Within ML-r²SCAN+rVV10 with HSE06 band edges, R-3c GaF3(11-20) on Pnma GeS(100) is found to have a band offset VBM(film) − VBM(substrate) of -6.58 eV.
cubic lithium telluride (111) on a tetragonal copper gallium diselenide (101) substrate was studied in ML-r²SCAN+rVV10 with HSE06 band edges, where its band offset VBM(film) − VBM(substrate) equals -0.13 eV.
Cm AlGa3N4(010) [wurtzite (11-20)] on Fm-3m Cs2PbCl6(100) was studied in ML-r²SCAN+rVV10 with HSE06 band edges, where its band offset VBM(film) − VBM(substrate) equals 1.34 eV.
Within ML-r²SCAN+rVV10 with HSE06 band edges, cubic gallium arsenide (110) on a monoclinic arsenic trisulfide (010) substrate is found to have a band offset VBM(film) − VBM(substrate) of 1.38 eV.